Output of a DFT surrogate for materials that may not exist (not simulated directly)

We ran ML-RPBE on the (001) Ga1 Ge3 La2 Ni4 surface (P4mm) and found that its CO adsorption energy (RPBE) is -1.08 eV.
We ran ML-RPBE on the (20-1) Au1 Ba5 surface (Cm) and found that its E_ads(N) from RPBE is -0.81 eV.
We ran ML-RPBE on the (110) Ag2 Ga1 In1 Te4 surface (I-4) and found that its E_ads(H) from RPBE is 0.44 eV.
We ran an ML model of the study of adsorption in HSE06+D4 (starting from r2SCAN's structures) on the (010) Au2 Ca1 Sc3 surface (Pmc21) and found that its HSE06-D4 E_ad of O is -3.42 eV.